Surrogate-model predictions (not simulated directly)

We ran ML-r2SCAN+rVV10 on CsGeNaP4Zn(001) (I-4) and found that its ionisation energy is 2.39 eV.

When FeNNa(0001) (P63mc) is calculated with ML-DFT (r2SCAN), the ionisation energy is 2.47 eV.